# Output of a DFT surrogate for real and hypothetical materials

When the BAs(001)/Gd₃Si₅ interface is calculated with ML-r2SCAN meta-GGA, the γ_int is 0.14 J m⁻².
We ran ML-r2SCAN+U and HSE06 on monoclinic Ge₃TeO₈H₃ (P2₁/m) and found that its high-frequency dielectric constant ε∞ is 3.26.
We ran an ML model of a dielectric-dependent hybrid+SOC on β-Ga2O3/β-AlGaO3 on β-In0.25Ga1.75O3(001) (remark: this method failed a lab check) and found that its conduction band offset ΔEc (positive if lower in β-Ga₂O₃) is 0.85 eV.
When InOCl (R3m) is calculated with ML-DD-r2SCANH with spin-orbit coupling, the predicted bandgap energy is 4.66 eV.
We ran ML-r2SCAN with HSE06 band edges on the diamond(111)/YS interface (remark: this method failed a lab check) and found that its barrier height ΦBn is 4.24 eV.
When Fm-3m LaS(100) on I4/mmm Bi2O2Se(103) is calculated with ML-r2SCAN+rVV10 (remark: this method failed a lab check), the work of separation W_sep is 1.51 J m⁻².
When the In₂AsP(001)/Nb₃Sn interface is calculated with ML-r2SCAN meta-GGA, the γ_int is 0.09 J m⁻².
We ran ML-r2SCAN with HSE06 band edges on Bi replacing Sc in monoclinic ScBO₃ (scandium borate) (P2₁/m) (in the growth that favours it most) (remark: further charges may be stable) and found that its defect formation energy E^f for a mid-gap Fermi level is 0.94 eV.
We ran ML-r2SCAN+rVV10 on bilayer Nb3SBr7 (remark: this method failed a lab check) and found that its ideal work of separation is 0.248 J m⁻².
When tetragonal SnGeSi₂ (I4̄2d) is calculated with ML-HSE06 hybrid DFT, the high-frequency dielectric constant ε∞ is 13.4.
When O vacancy migration in trigonal AuMgYO₃ (P3m1) (ion charge: -2, path: the easiest) is calculated with ML-HSE06 on a learned potential's paths, the diffusion barrier is 1.28 eV.
When cubic Li₃Sr₄Ba₂I₃O₁₈ (Fm3̄m) is calculated with ML-r2SCAN meta-GGA, the electron band mass is 0.57 m_e.
When a-Sr₀.₇Nb₀.₃O₁.₄₅ on a 4H-SiC substrate is calculated with ML-r2SCAN with hybrid band edges (remark: a learned potential made the glass; this method failed a lab check), the electron injection barrier is -0.35 eV.
When the InP/InSb₀.₁₈₇₅As₀.₈₁₂₅ interface grown on GaSb(001) is calculated with ML-HSE06+SOC (remark: this method failed a lab check), the valence band offset ΔEv (positive if lower in InAs₀.₈₁₂₅Sb₀.₁₈₇₅) is -0.45 eV.
When cubic MgB₂O₄ (magnesium metaborate) (Fd3̄m) is calculated with ML-r2SCAN meta-GGA, the predicted bandgap energy is 6.76 eV.
When a single niobium impurity atom in hexagonal Zr (zirconium) (P6₃/mmc) is calculated with ML-r2SCAN meta-GGA, the solution energy relative to the elemental solute is 0.69 eV.
When the In₀.₄₃₇₅Ga₀.₅₆₂₅As₀.₅Sb₀.₅/Al₀.₇₅Ga₀.₂₅As₀.₀₆₂₅Sb₀.₉₃₇₅ interface grown on InP(001) is calculated with ML-HSE06+SOC (remark: this method failed a lab check), the valence band offset ΔEv (positive if lower in Al₀.₇₅Ga₀.₂₅As₀.₀₆₂₅Sb₀.₉₃₇₅) is 0.05 eV.
When Tl2Sr3(SeO3)6 (P-1) is calculated with ML-r2SCAN+U, the incompressibility is 39.7 GPa.
When Pnma Fe3C(110) on Fm-3m Pt(111), fit 2 is calculated with ML-r2SCAN+rVV10 (remark: this method failed a lab check), the work of separation W_sep is 4.60 J m⁻².
We ran ML-r2SCAN meta-GGA on a dilute Cr solute in Ag (Fm-3m) and found that its solution energy relative to the elemental solute is 0.70 eV.
When orthorhombic TiSc₂O₅ (Pnma) is calculated with ML-r2SCANh (remark: without LO-TO splitting), the highest optical phonon frequency at Γ is 856 1/cm.
When In0.25Ga0.75As0.875Sb0.125/In0.875Al0.125As on InP(110) is calculated with ML-HSE06+SOC (remark: this method failed a lab check), the valence band offset ΔEv (positive if lower in In₀.₈₇₅Al₀.₁₂₅As) is 0.10 eV.
When Ni2LiAl (Fm-3m) is calculated with ML-r2SCAN meta-GGA, the direction-averaged coefficient of linear thermal expansion (CLTE) at room temperature is 13.8 ppm/K.
When orthorhombic CuSb₂Pd₁₂Au₃ (Imm2) is calculated with ML-r2SCAN meta-GGA, the predicted bandgap energy is 0.00 eV.
We ran ML-r2SCAN+U on YWO4 (C2/c) (remark: without LO-TO splitting) and found that its highest optical phonon frequency at Γ is 824 1/cm.
We ran ML-HSE06 hybrid DFT on Ag3PtCl2F6 (C2/m) and found that its predicted bandgap energy is 0.00 eV.
We ran ML-HSE06 hybrid DFT on orthorhombic Y₂NaKO₄ (Pmm2) and found that its predicted bandgap energy is 5.42 eV.
We ran ML-r2SCAN meta-GGA on the hexagonal Zr₄TiN (101̄0) surface (P6₃/mmc) and found that its E_surf is 1.79 J m⁻².
We ran ML-r2SCAN meta-GGA on the (10-11) surface of O3VC2 (R-3m) and found that its E_surf is 0.49 J m⁻².
When P-3m1 HfSe2(0001) on I4/mmm Ba2ZrS4(001) is calculated with ML-r2SCAN+rVV10 with HSE06 band edges, the valence band offset ΔEv (positive if lower in Ba₂ZrS₄) is -0.31 eV.
We ran ML-HSE06+SOC on the Cd₀.₉₃₇₅Zn₀.₀₆₂₅Se/Al₀.₃₁₂₅In₀.₆₈₇₅P interface grown on InP(001) (remark: this method failed a lab check) and found that its valence band offset ΔEv (positive if lower in In₀.₆₈₇₅Al₀.₃₁₂₅P) is -0.22 eV.
When Al replacing Ti in cubic TiSiO₄ (titanium orthosilicate) (F4̄3m) is calculated with ML-HSE06 hybrid DFT (remark: further charges may be stable), the transition level ε(0/−) measured from the VBM is 1.14 eV.